glassy Hf₀.₅₅Lu₀.₄₂Si₀.₀₃O₀.₃₈N₀.₉₄
functional: ML-r2SCAN with HSE06's shift
remark: a learned potential made the glass; this method failed a lab check
predicted Tauc band gap: 2.97 eV